A fitted model's guesses for known or invented materials (not first-principles results)

With ML-r²SCAN, we obtain for Cs₃Rb₆Ta₃Bi₂O₁₅ (No. 8) an effective mass of holes of 11.2 m0. Calculations on SrHBr (No. 129) with ML-HSE06 yield an electronic contribution to the dielectric constant of 3.58. Calculations on a neutral Gd vacancy in Gd3ONTe2 (Pbam) (Gd-rich) with ML-r²SCAN yield an E_form of 7.84 eV. Calculations on Mg₄SbBr₅ (No. 141) with ML-HSE06 yield an estimated bandgap of 2.43 eV. With ML-r²SCAN, we obtain for amorphous Co80Ni14Ta6 (remark: a learned potential made the glass) a formation energy per atom (E_form) of 0.09 eV/atom. Calculations on In₀.₈₁₂₅Ga₀.₁₈₇₅As₀.₈₇₅Sb₀.₁₂₅/In₀.₅₆₂₅Al₀.₄₃₇₅As₀.₂₅P₀.₇₅ grown on InP(001) with ML-HSE06 + SOC (remark: this method failed a lab check) yield a conduction band offset of In₀.₅₆₂₅Al₀.₄₃₇₅As₀.₂₅P₀.₇₅ with respect to In₀.₈₁₂₅Ga₀.₁₈₇₅As₀.₈₇₅Sb₀.₁₂₅ of 0.88 eV. With ML-r²SCAN, we obtain for KClO₃ (No. 11) a modulus of rigidity of 10.6 GPa. Calculations on the point defect Si_Al in CdAlSbTe (No. 160) with ML-HSE06 (remark: further charges may be stable) yield a trap level Et − Ev (+1/0) of 1.60 eV. With ML-r²SCAN with HSE06 band edges, we obtain for the point defect Mgᵢ in MgMoO₄ (No. 88) (remark: further charges may be stable) a trap level Et − Ev (+1/0) of 3.82 eV. With ML-r²SCAN+rVV10, we obtain for X₁-La₂SiO₅ (100) on a tetragonal ditantalum silicide (211) substrate (remark: this method failed a lab check) an ideal work of separation of 1.55 J/m2. Calculations on F-43m DyNiSb(110) on Pm-3m SrZrO3(110) with ML-r²SCAN+rVV10 (remark: this method failed a lab check) yield an ideal work of separation of 1.81 J/m2. With ML-r²SCAN, we obtain for glassy La-B-Si-O (cation ratio La:B:Si = 77:15:8) (remark: a learned potential made the glass) a static relative permittivity of 22.0. With ML-r²SCAN+rVV10, we obtain for a (0001) slab of Ba₄Ca₂Zn₁₅NiPd₂ (No. 187) a γ_surf of 0.80 J/m2. Calculations on glassy Y₁₉.₆B₁₃Hf₁₀.₉O₂₈.₃N₂₈.₃ with ML-r²SCAN+rVV10 (remark: a learned potential made the glass) yield a ρ of 5.88 g/cm^3. Calculations on LaLuSiO₅ (No. 14) with ML-HSE06 yield a static k value of 14.2. With ML-r²SCAN+rVV10, we obtain for C₁₈H₂₆Al₄N₆O₁₄ (No. 2) an estimated bandgap of 3.88 eV. Calculations on Y4MgAuIn2 (R-3m) with ML-r²SCAN yield a Drude plasma frequency of 2.70 eV. With ML-HSE06, we obtain for PbMg₁₅V₃₂O₉₆ (No. 5) an estimated bandgap of 3.44 eV. With ML-r²SCAN, we obtain for the largely disordered ReNb–a-ZrO₂ interface (remark: a learned potential made the glass; this method failed a lab check) an effective work function (EWF) of 3.85 eV. Calculations on O migration by the interstitial mechanism in Na2BiNbO6 (P21/c) (charge: -2, path: the easiest) with ML-HSE06 on a learned potential's paths yield a migration energy barrier of 1.17 eV. With ML-r²SCAN, we obtain for the crystalline tungsten mononitride–a-HfSiO₄ interface (remark: a learned potential made the glass; this method failed a lab check) an effective work function (EWF) of 4.51 eV. Calculations on the point defect Mg_Al in zinc-blende AlN with ML-HSE06 (remark: further charges may be stable) yield a trap level Et − Ev (+1/0) of 0.22 eV. Calculations on Ag₃SbSe₄ (No. 121) with ML-r²SCAN+rVV10 yield a formation energy of -0.12 eV/atom. With ML-r²SCAN+rVV10 with HSE06 band edges, we obtain for tetragonal tungsten disilicide (101) on a monoclinic yttrium oxyorthogermanate (201̄) substrate, coincidence cell 3 (remark: this method failed a lab check) a ΦBn of 1.64 eV.